At the ML-r2SCAN+rVV10 level, tetragonal InGa16Al15As32 in I-42m (temperature: 300) shows a r2SCAN-BTE orientationally averaged lattice thermal conductivity at 300 K in the isotopically pure limit of 28.5 W/(m K).

According to ML-DFT-r2SCAN, Rb2PtTe2 in P-3 (temperature: 300) has a r2SCAN-BTE orientationally averaged lattice thermal conductivity at 300 K in the isotopically pure limit of 1.09 W/(m K).

According to ML-DFT-r2SCAN, K2S5 in Pnma (at 300 K) has a κL (isotopically pure) of 0.57 W/(m K).

According to ML-r2SCAN+rVV10, cubic Cs2NaAlP2 in Fd-3m (temperature: 300 K) has a κL (isotopically pure) of 1.81 W/(m K).